Compound, Symmetry, Method, Interband contribution to ε_2 at 0.5 eV
YTi2As4Rh2O12, P42/mnm, ML-r²SCAN, 2.38
NiCdBi, F-43m, ML-r²SCAN, 24.5
Hf6AlTe2, P-62m, ML-r²SCAN, 53
Ca2AgAu4Co3, P-4m2, ML-r²SCAN, 69
SCuZn4, Cmcm, ML-r²SCAN, 52
F2HfPt4Ge3, P-4m2, ML-r²SCAN, 36.8
HoNpGaP, I4/mmm, ML-r²SCAN, 28.9
NdB4, P4/mbm, ML-r²SCAN, 51
EuMgCr2N2O2, I-4m2, ML-r²SCAN, 14.7
Mg8Rh4B, Fd-3m, ML-r²SCAN, 87
Ta2RuCu, P3m1, ML-r²SCAN, 55
SrSc4Ga11SiPd5, P3m1, ML-r²SCAN, 60
YScNi2Al, Imm2, ML-r²SCAN, 63
LaAu4InZr2, Cm, ML-r²SCAN, 52
YTi2Pt, P4/mmm, ML-r²SCAN, 54
Hf4CuGaO2, P-6m2, ML-r²SCAN, 42.5
Nd2ThPt2, Pnnm, ML-r²SCAN, 81
Ba3CuGe3, C2/m, ML-r²SCAN, 13.3
Ba4Ca2Ga6Ge6P3, P-6m2, ML-r²SCAN, 13.7
La8AuAl2, C2/m, ML-r²SCAN, 86
Mg13Zn42Ag10Pd, Cmmm, ML-r²SCAN, 151
Y5Ag4Pd, P4/mmm, ML-r²SCAN, 70
Ti2IrV, Fm-3m, ML-r²SCAN, 34.7
BaScCo4B4, P4/mmm, ML-r²SCAN, 26.7